Neural-network predictions for real and hypothetical materials (not calculations):

* Ca4Sc2Zn3Pt3 in P21/m, No. 11: ML-DFT (r2SCAN) interband ε2 (1.5 eV) 19.2
* NbCu2Zn in P4/mmm: ML-DFT (r2SCAN) interband ε2 (1.5 eV) 10.2
* Hg5W18O54 in P-62m, No. 189: ML-DFT (r2SCAN) interband ε2 (1.5 eV) 0.88
* SiNiZn2 in P4mm, No. 99: ML-DFT (r2SCAN) interband ε2 (1.5 eV) 28.1